Machine-learning estimates for possibly hypothetical materials.

ML-HSE06 run on monoclinic C9H8BrFOLi [P2_1] finished: estimated least direct gap with spin-orbit coupling = 4.14 eV
ML-r²SCAN+rVV10 run on monoclinic KHIBr [Pm] finished: estimated least direct gap with spin-orbit coupling = 4.22 eV
ML-r²SCAN+rVV10 run on triclinic Mo14H12ClIN2O4 [P-1] finished: estimated least direct gap with spin-orbit coupling = 0.64 eV
ML-r²SCAN+rVV10 run on trigonal Pm2HfCl10 [P321] (remark: 4f levels left out) finished: estimated least direct gap with spin-orbit coupling = 4.03 eV
ML-HSE06 run on orthorhombic RaSi6OP8 [Imm2] finished: estimated least direct gap with spin-orbit coupling = 1.99 eV
ML-r²SCAN+rVV10 run on rhombohedral CsAg2IrCl6 [R-3] finished: estimated least direct gap with spin-orbit coupling = 2.34 eV
ML-r²SCAN run on orthorhombic BeZn4Cd3S8 [Pmmm] finished: estimated least direct gap with spin-orbit coupling = 2.06 eV
ML-HSE06 run on rhombohedral KCeON [R3m] finished: estimated least direct gap with spin-orbit coupling = 2.98 eV
ML-r²SCAN+rVV10 run on monoclinic Sm3AgSiS7 [C2] (remark: 4f levels left out) finished: estimated least direct gap with spin-orbit coupling = 2.14 eV
ML-HSE06 run on BaGaGeH [P3m1] finished: estimated least direct gap with spin-orbit coupling = 0.92 eV
ML-r²SCAN+rVV10 run on Ba2SnTe2S2 [P21/m] finished: estimated least direct gap with spin-orbit coupling = 1.05 eV
ML-HSE06 run on monoclinic Cd2PdPuO6 [C2/m] finished: estimated least direct gap with spin-orbit coupling = 1.99 eV
ML-r²SCAN+rVV10 run on trigonal RbCrHgI6 [P312] finished: estimated least direct gap with spin-orbit coupling = 1.29 eV
ML-HSE06 run on hexagonal K6Cs3AlSb4 [P6_3/mmc] finished: estimated least direct gap with spin-orbit coupling = 1.36 eV
ML-HSE06 run on rhombohedral TlNaI2 [R-3m] finished: estimated least direct gap with spin-orbit coupling = 3.19 eV
ML-HSE06 run on Cs2AmFe(CN)6 [Fm-3m] finished: estimated least direct gap with spin-orbit coupling = 2.02 eV
ML-HSE06 run on monoclinic Ag2Sc2SnSe6 [C2/m] finished: estimated least direct gap with spin-orbit coupling = 0.98 eV
ML-r²SCAN run on ZrWO2N2 [P21] finished: estimated least direct gap with spin-orbit coupling = 2.36 eV
ML-HSE06 run on Sr2SnSb2 [Cmc21] finished: estimated least direct gap with spin-orbit coupling = 0.58 eV
ML-HSE06 run on cubic CaZn3Se4 [P-43m] finished: estimated least direct gap with spin-orbit coupling = 2.40 eV
ML-HSE06 run on YSc3Bi4S12 [Cmc21] finished: estimated least direct gap with spin-orbit coupling = 1.94 eV
ML-HSE06 run on monoclinic K2PbSc2O6 [C2/m] finished: estimated least direct gap with spin-orbit coupling = 3.94 eV
ML-r²SCAN+rVV10 run on tetragonal Rb5Te3 [I4/m] finished: estimated least direct gap with spin-orbit coupling = 0.68 eV
ML-HSE06 run on rhombohedral Rb3(B12H12)Br [R-3m] finished: estimated least direct gap with spin-orbit coupling = 6.01 eV
ML-HSE06 run on trigonal BaMo6W2Se10S9 [P3m1] finished: estimated least direct gap with spin-orbit coupling = 1.17 eV
ML-HSE06 run on NaBa3SbO6 [R-3c] finished: estimated least direct gap with spin-orbit coupling = 4.82 eV
ML-GW (G0W0@r²SCAN) run on LiAsTeS [Cc] finished: estimated least direct gap with spin-orbit coupling = 1.21 eV
ML-HSE06 run on cubic HfNb2O7 [Pa-3] finished: estimated least direct gap with spin-orbit coupling = 5.12 eV
ML-HSE06 run on orthorhombic K2NaLiS2 [Ibam] finished: estimated least direct gap with spin-orbit coupling = 3.97 eV
ML-HSE06 run on triclinic O10H10Cl8N2Sn [P-1] finished: estimated least direct gap with spin-orbit coupling = 4.42 eV
ML-r²SCAN+rVV10 run on orthorhombic CsEr2Na3Te5 [C222_1] (remark: 4f levels left out) finished: estimated least direct gap with spin-orbit coupling = 1.82 eV
ML-HSE06 run on trigonal Li4Tl4Se7S [P321] finished: estimated least direct gap with spin-orbit coupling = 1.34 eV